Surrogate-model predictions

hexagonal GeO2, Fe_Ge-Zr_Ge pair | ML-HSE06 (remark: shallow levels aren't counted) | (2+/1+) charge transition level below the CBM: 5.25 eV